ML-r²SCAN predicts that Li<sub>2</sub>BC<sub>9</sub>(302) (space group Amm2) has a meta-GGA (r2SCAN) adsorption energy for *H of -0.81 eV. ML-r2SCAN+rVV10 with HSE06 band edges gives Cr (100) [Im-3m] on ZnAl<sub>2</sub>O<sub>4</sub> (110) [Fd-3m] (remark: this method failed a lab check) an E<sub>c</sub> − E<sub>F</sub> at the interface of 2.29 eV. ML-r2SCAN, quasi-harmonic to first order gives Ta<sub>2</sub>CSe (space group P4/nmm) a r²SCAN orientation-averaged coefficient of linear thermal expansion at 300 K of 8.9 ppm/°C. ML-r²SCAN gives Sb solute in Co at 500 K a free energy of grain boundary segregation of -0.69 eV. ML-r2SCAN+rVV10 gives the (111) surface of Na5Sm2Gd3Si5S20 (space group Pm-3m) (from the bulk band edges) (remark: 4f levels left out) an ionisation energy of 6.01 eV. ML-r²SCAN predicts that NiZn<sub>2</sub>O<sub>3</sub>(10-1) (space group P2<sub>1</sub>/c) has an E<sub>surf</sub> of 0.98 J/m². ML-r2SCAN+rVV10 gives NaLiCuP (space group Pmn2<sub>1</sub>) a predicted electronic band gap of 0.68 eV. ML-r²SCAN gives Sc<sub>3</sub>Au<sub>2</sub>Sn (space group Cmmm) an unscreened plasma frequency of 3.87 eV.